Estimates for ideal, clean interfaces

InF3(0001)/rhombohedral InSe(0001) interface
functional: estimated r2SCAN+rVV10
ideal work of separation: 0.27 J/m²

Ni2B(110)/Cu2GeTe3(010) interface
functional: estimated r2SCAN+rVV10
ideal work of separation: 2.11 J/m²

AgMg(110) on a BaO-terminated cubic perovskite-structured BaSnO3(001) substrate
functional: estimated r2SCAN+rVV10
remark: this method failed a lab check: a work of adhesion's change between two substrates
ideal work of separation: 0.74 J/m²

Au(110)/ScF3(100) interface
functional: estimated r2SCAN+rVV10
remark: this method failed a lab check: work of separation
ideal work of separation: 0.45 J/m²

ZrSi(010)/Nb2Se9(010) interface
functional: estimated r2SCAN+rVV10
remark: this method failed a lab check: work of separation
ideal work of separation: 1.19 J/m²

hexagonal NbN(10-12)/Ni2Ge(001) interface
functional: estimated r2SCAN+rVV10
ideal work of separation: 4.21 J/m²

Ag(110)/TlBiTe2(0001) interface
functional: estimated r2SCAN+rVV10
remark: this method failed a lab check: work of separation
ideal work of separation: 0.78 J/m²

Fm-3m Rh(100) on P-3m1 CaZn2As2(10-11)
functional: estimated r2SCAN+rVV10
remark: this method failed a lab check: work of separation
ideal work of separation: 2.34 J/m²

Nb2AlC(0001)/BiS2(110) interface
functional: estimated r2SCAN+rVV10
remark: this method failed a lab check: work of separation
ideal work of separation: 3.83 J/m²

I4/mmm In(001) on P42/nmc HfO2(001)
functional: estimated r2SCAN+rVV10
remark: this method failed a lab check: work of separation
ideal work of separation: 0.47 J/m²

Ni3Se2(10-11)/RbGeI3(100) interface
functional: estimated r2SCAN+rVV10
remark: this method failed a lab check: work of separation
ideal work of separation: 0.38 J/m²

TbMg(100)/YSe(100) interface
functional: estimated r2SCAN+rVV10
ideal work of separation: 1.44 J/m²